Machine-learning estimates, not calculations

estimated HSE06 gives C replacing O complexed with Sr replacing Si in α-quartz SiO2 (P3221) a pair binding energy (neutral pair from neutral constituents, positive = bound) of 4.94 eV.

surrogate HSE06 predicts that Cl replacing N complexed with Cl replacing N in wurtzite GaN (P63mc) (remark: shallow levels aren't counted) has a charge-state transition level (+4/+2) referenced to the VBM of 2.14 eV.

ML-estimated HSE06 predicts that C on O's site next to interstitial Ni in Cu2O (Pn-3m) (remark: shallow levels aren't counted) has a charge-state transition level (+1/0) referenced to the VBM of 0.6 eV.

surrogate HSE06 predicts that Y replacing Hf complexed with interstitial Co in HfO2 (Pca21) (remark: shallow levels aren't counted) has a charge-state transition level (-3/-4) referenced to the VBM of 5.98 eV.